Estimated by a model fitted to DFT

{"formula": "β-Ga2O3", "case": "Mo-on-Ga substitution as a nearest neighbour of the In_Ga substitutional defect", "xc": "ML-predicted HSE06", "remark": "shallow levels aren't counted", "position of the +2/+1 level above the VBM [eV]": 2.04}
{"formula": "monoclinic HfO2", "sg": "P21/c", "case": "oxygen interstitial beside barium replacing a hafnium atom", "xc": "estimated HSE06", "binding energy (positive if they attract) (Ba_Hf(-2) + O_i(-2) → Ba_Hf–O_i(-4)) [eV]": 0.04}
{"formula": "4H-SiC", "sg": "P63mc", "case": "nearest-neighbour pair of Mn at an interstitial site and the S-on-Si substitution", "xc": "ML-predicted HSE06", "remark": "shallow levels aren't counted", "E(0/-1) − E_VBM [eV]": 3.11}
{"formula": "zinc-blende GaAs", "case": "V_Ga defect immediately neighbouring a single Ti atom replacing Ga", "xc": "surrogate HSE06", "binding energy associated with Ti_Ga(+1) + v_Ga(-2) → Ti_Ga–v_Ga(-1) [eV]": 0.81}
{"formula": "sapphire (Al2O3)", "case": "Zn replacing an Al atom beside Fe on the Al site", "xc": "estimated HSE06", "remark": "shallow levels aren't counted", "0/-1 level relative to the VBM [eV]": 1.67}
{"formula": "InGaZnO4", "sg": "P2/m", "case": "boron in place of one gallium atom next to tungsten replacing a gallium atom, an ordered alloy", "xc": "surrogate HSE06", "binding energy for E_F pinned at mid-gap [eV]": 0.43}
{"formula": "diamond cubic Si", "sg": "Fd-3m", "case": "K on Si's site next to Pd on Si's site", "xc": "surrogate HSE06", "remark": "shallow levels aren't counted", "ε(0/-1) above the valence band maximum [eV]": 0.7}
{"formula": "wurtzite BeO", "case": "complex of a Li atom occupying a Be site and N at an O site", "xc": "surrogate HSE06", "association energy for Li_Be(0) + N_O(+1) → Li_Be–N_O(+1) [eV]": 1.88}
{"formula": "alpha-quartz SiO2", "sg": "P3221", "case": "Li interstitial directly beside substitutional Fe on the Si site", "xc": "surrogate HSE06", "pair binding energy (Fe_Si(0) + Li_i(+1) → Fe_Si–Li_i(+1)) [eV]": 0.15}
{"formula": "wurtzite GaN", "sg": "P63mc", "case": "substitutional niobium on the gallium sublattice paired with a vacant nitrogen site", "xc": "estimated HSE06", "charge-neutral pair binding energy [eV]": 1.87}
{"formula": "diamond-cubic Ge", "case": "complex of Be at an interstitial site and substitutional Ti on the Ge site at nearest-neighbour separation", "xc": "surrogate HSE06", "remark": "shallow levels aren't counted", "ε(+2/0) − E_V [eV]": 0.29}
{"formula": "diamond (C)", "case": "Be on C's site next to Be on C's site", "xc": "ML-predicted HSE06", "fixed-charge binding energy for Be_C(0) + Be_C(+1) → Be_C–Be_C(+1) [eV]": 4.34}